Estimated by a model fitted to DFT

monoclinic ZrO2, nearest-neighbor pair of tellurium substituting for oxygen and phosphorus in place of one oxygen atom; ML-HSE06 (remark: shallow levels aren't counted); position of the -1/-2 level above the VBM: 5.18 eV
bixbyite In2O3, nearest-neighbor pair of gallium replacing an indium atom and a C_In substitution; ML-HSE06 (remark: shallow levels aren't counted); energy of the +2/+1 transition above the valence band top: 0.63 eV